monoclinic Be2Li2CO5 (space group C2/c) was studied in ML-r2SCAN shifted to the HSE06 gap, where its optical birefringence at 589 nm equals 0.101.